Task: estimate the ML-r2SCAN result for V$_{4}$ZnGaC$_{2}$ (space group P-6m2, no. 187).
Answer: modulus of rigidity 124 GPa

Task: estimate the ML-r2SCAN result for Sr$_{2}$LaF$_{7}$ (space group P3m1, no. 156).
Answer: ε(0) 11.9

Q: What does ML-r²SCAN+rVV10 with HSE06 band edges give for YGe (010) on SrAs (10-10) (remark: this method failed a lab check)?
A: The Φ$_{Bn}$ is -0.07 eV.

Q: What does ML-r2SCAN give for Sr$_{2}$Ru$_{2}$Ge$_{2}$N (space group C2/m, no. 12)?
A: The modulus of rigidity is 41.7 GPa.

Q: What does ML-r²SCAN+rVV10 give for the (001) surface of Bi2Cr3O12 (space group P21/c)?
A: The surface energy σ is 0.35 J/m².

Q: What does ML-r²SCAN+rVV10 give for a-Si–Mg–O (32.7 at.% Si, 1 at.% Mg and 66.3 at.% O) (remark: a learned potential made the glass)?
A: The density ρ is 2.23 g cm⁻³.

Task: estimate the ML-r2SCAN result for MgCuOF₂ (space group Cc).
Answer: conduction-band effective mass 8.4 m₀

Q: What does ML-r²SCAN with HSE06 band edges give for aluminum phosphide (110) contacted by Pd$_{3}$B (remark: this method failed a lab check)?
A: The Φ$_{Bn}$ is 0.85 eV.